Estimates, from a fitted model

Columns: ML-estimated enthalpy of formation [eV atom⁻¹]; ML-estimated Debye temperature [K]; ML-estimated bulk modulus [GPa]; ML-estimated mean atomic volume [Å³/atom]; ML-estimated thermal conductivity [W/(m K)]
Cs₃Sb₀.₇₇Bi₁.₂₃Cl₉ | -1.60, 148, 15.1, 33.5, 0.303
La2Ca2TeSeO7 | -2.78, 327, 73, 16.68, 1.34
RbInO₂ | -1.82, 358, 97, 15.44, 4.19
La₂ZnAgI₃O₁₂ | -1.58, 262, 56, 15.71, 0.84
Co2SO6 | -1.34, 414, 77, 11.35, 5.5
I2O7 | -0.14, 275, 28.2, 14.39, 5.6
VHg5 | 0.07, 100, 48.3, 21.4, 9.7
Gd2O | -2.11, 265, 80, 21.0, 5.8
BO | -2.08, 617, 43.1, 11.31, 64
AsS₀.₈Se₀.₂ | -0.16, 172, 12.7, 25.1, 1.13
Sr₃O₄ | -2.72, 379, 89, 16.31, 2.79
iodine trifluoride | -1.33, 174, 13.5, 17.30, 1.14
lithium pertechnetate | -1.70, 304, 28.4, 13.33, 2.77
Na₃MoN₃ | -0.47, 389, 49.5, 15.25, 4.07
Na2CrSi2Cl6 | -1.42, 222, 20.3, 24.6, 0.87
P-62c PtSe | -0.32, 195, 108, 20.4, 8.5
silver phosphide | 0.03, 203, 81, 17.45, 26.3
RbYOF₂ | -3.65, 368, 71, 17.12, 2.58
CaCo2 | -0.04, 317, 92, 16.07, 19.8
ErSi₀.₃Sb₀.₇ | -1.07, 259, 73, 26.0, 10.0
Ag₀.₂₂C₀.₇₈ | 0.50, 357, 59, 13.08, 12.2
indium selenide bromide (P3m1, no. 156) | -0.82, 150, 21.2, 29.9, 1.76
Pr₃Si₂Se₈Cl | -1.53, 224, 48.4, 25.5, 0.69
Dy3Tl2P2Rh3O15 | -2.36, 354, 120, 13.12, 1.75